Estimates, from a fitted model

For each compound: ML-estimated volume per atom [Å³/atom]; ML-estimated formation enthalpy [eV/at.]
CsLu10C4I18, 33.3 -1.32
H₁₄.₉O₀.₁IrPtN₅Cl₅, 11.58 -0.50
Cs₂SrLa₂Nb₄O₁₅, 15.33 -3.12
HfH16Sr6S2N2Cl6, 15.92 -1.24
SrH2Si2O6, 11.46 -2.69
HgGd₂CuO₅, 13.79 -2.41
GdCdAuSe₃, 24.9 -1.08
Na₃Al₄P₂O₈F₉ (P2₁/m, No. 11), 11.06 -3.28
Ge₅H₂SN, 18.22 -0.06
Ba₂CaZn₃O₆, 15.06 -2.45
RbLaZnP₂O₈, 14.50 -2.86
TiH₁₀C₄O₂F₄, 9.50 -1.04
KSbPO₄H, 15.30 -1.85
LiReS₂F₄ (P4̄2₁m, No. 113), 15.87 -1.80
Ag₂SnTeO₆, 13.28 -1.11
CeCu(ReCl₄)₂, 25.2 -1.32
hafnium monosulfide (P6₃/mmc, No. 194), 16.86 -1.58
Ba₂GeSe₃, 31.4 -1.63
TmSNi, 16.80 -1.35
Cu₂P₂PdO₇ (C2/c, No. 15), 12.81 -1.73
Ag₂AlZr₅, 20.5 -0.27
Ba4BiON (I4mm), 30.8 -1.50
CaVGaO₄, 11.42 -2.74
MnO3F, 12.82 -1.21
Ce₃Eu, 38.4 -0.05
K₂NaWF₆, 15.39 -2.85
KRePO₅, 14.38 -2.20
BaTe₀.₇Se₀.₃Mo₂O₉, 14.20 -2.07
Na2Be3, 17.31 0.16
Al₂CuCo, 12.58 -0.39
Yb₃Mn₄Ge₄, 18.53 -0.54
TmGa₃Se₁₂B₄ (R32, No. 155), 22.7 -0.65